Please note that all values here are machine-learned estimates of the indicated method's results, not actual calculations or measurements. Some random noise has been added.

The interfacial work of separation (both surfaces relaxed, impurity retained by the one that binds it more strongly) obtained with surrogate r2SCAN for the Ag(001)/NbSi2(11-21) (C40 structure) junction incorporating O at 12.1 atoms per nm² (remark: not checked against measurements) is 0.43 J/m2.
If you need the segregation energy (final minus initial energy as the dopant leaves the semiconductor interior for the best interface site) for substitutional As at the junction of Ir2Si (Co2Si type) and Ge(001) (remark: an idealized interface), surrogate r2SCAN gives -1.3 eV.
For a single F interstitial where Pt meets Si(110) (remark: an idealized interface), the interfacial segregation energy (energy at the preferred interface site, taking the semiconductor interior as zero) expected from surrogate r2SCAN is -2.3 eV.
Next is Pt3Sn(111) deposited over a sheet density of 7.6e14 C atoms per cm² on rhombohedral trifluoride-type AlF3(01-12) (remark: this method failed a lab check: a work of adhesion's change between two substrates), where surrogate r2SCAN+rVV10 puts the relaxed adhesion energy (work per area to split the interface, minimized over which surface keeps the impurity) at 0.5 J/m2.
For Pb(111) on B-ended ZrB2(0001) (aluminium diboride structure) with 2.6 atoms/nm² of C trapped beneath the film (remark: this method has passed no lab check, and failed one on pairs that react), we find the surrogate r2SCAN+rVV10 relaxed separation energy per unit area to be 1.2 J/m2.
In surrogate r2SCAN, the relaxed adhesion energy (work per area to split the interface, minimized over which surface keeps the impurity) associated with an interface holding 1.2e15 atoms/cm² of S between Zn(0001) and β-gallia-type Ga2O3(100) (remark: not checked against measurements) is about 0.05 J/m2.
In surrogate HSE06, the total binding energy (neutral cluster relative to all its separate neutral parts, positive if bound) associated with the Sb2AlV cluster in Si is about 4.36 eV.
For a vacant site bordered by three Al in substitutional positions in Si with the Li interstitial attached, we find the surrogate HSE06 interstitial binding energy (relative to the existing neutral cluster and a distant neutral interstitial, positive if bound) to be 1.0 eV.
The entry for the Cr_B substitutional defect immediately neighbouring Br occupying one As site in zinc-blende BAs records the surrogate HSE06 defect-pair binding energy (all species neutral, positive for attraction) as 1.3 eV.
In the case of the Ni_i defect at the interface between Os (hcp) and Si(001) (remark: an idealized interface), the interface segregation energy from surrogate r2SCAN is about -1.2 eV.
Surrogate r2SCAN+rVV10 | Cu(001) on HfO2(110) (polar orthorhombic hafnia structure) with 0.75 ML of C between them (remark: this method failed a lab check: a work of adhesion's change between two substrates) | relaxed work of separation | 0.75 J/m²
Turning to substitutional S at the junction of IrGa and Si(110) (remark: an idealized interface), the surrogate r2SCAN segregation energy (dopant energy at the best interface site minus that inside the semiconductor) amounts to -2.6 eV.
Surrogate r2SCAN | the Nb interstitial at the interface of W on SiGe(001) (remark: an idealized interface) | interface segregation energy | -2.6 eV
System: H at an interstitial site at the interface of Si(111) with an overlayer of Mo3Ga (remark: an idealized interface); functional: surrogate r2SCAN; interfacial dopant segregation energy: about -0.5 eV.
